Machine-learning estimates, not calculations

| Compound | Space group | Case | Method | Remark | Result |
|---|---|---|---|---|---|
| 4H-CSi | - | complex formed by Zn on the C site and Nb on the C site | ML-HSE06 hybrid DFT | - | binding energy (positive if they attract) (between neutral defects) 2.51 eV |
| wurtzite GaN | - | complex formed by Co at an interstitial site and C at an interstitial site | ML-estimated HSE06 hybrid DFT | shallow levels aren't counted | transition level above valence band (+2/+1) 1.26 eV |
| corundum (Al2O3) | - | complex formed by Sn on the Al site and Ge on the Al site | ML-predicted HSE06 hybrid DFT | - | binding energy (positive if they attract) (Ge_Al(-3) + Sn_Al(-1) → Ge_Al–Sn_Al(-4)) -0.19 eV |
| HfZrO4 | Pc | Mn on Zr's site next to Ti on Hf's site, an ordered alloy | ML-predicted HSE06 hybrid DFT | shallow levels aren't counted | transition level above valence band (+2/+1) 0.63 eV |
| sinoite (N2OSi2) | - | complex formed by Na at an interstitial site and S on the N site | estimated HSE06 hybrid DFT | - | binding energy (positive if they attract) (Fermi level at the valence band's top) -0.75 eV |
| monoclinic Ga2O3 | - | complex formed by Cu at an interstitial site and Ca on the Ga site | ML-HSE06 hybrid DFT | - | binding energy (positive if they attract) (between neutral defects) 4.07 eV |
| zinc-blende CdTe | F-43m | Br on Te's site next to Ga on Cd's site | ML-estimated HSE06 hybrid DFT | - | binding energy (positive if they attract) (Br_Te(+1) + Ga_Cd(+1) → Br_Te–Ga_Cd(+2)) -0.32 eV |
| monoclinic O2Zr | - | Zr-vacancy-assisted migration of Zr-site Ni, +2 charge state | surrogate r2SCAN meta-GGA | - | migration barrier 2.79 eV |